{"compound": "Fr2AgInCl6", "space_group": "Fm-3m", "method": "ML-r²SCAN+SOC", "r²SCAN energy gap with spin-orbit interaction [eV]": 1.42}
{"compound": "Sr3Ge2O5(OH)4", "space_group": "P31m, #157", "method": "ML-r²SCAN+SOC", "r²SCAN energy gap with spin-orbit interaction [eV]": 3.96}
{"compound": "C6H14F4ZrN2O2", "space_group": "C2/c, #15", "method": "ML-r²SCAN+SOC", "r²SCAN energy gap with spin-orbit interaction [eV]": 4.85}
{"compound": "Rb4KNaSb2", "space_group": "P-6m2, #187", "method": "ML-r²SCAN+SOC", "r²SCAN energy gap with spin-orbit interaction [eV]": 0.47}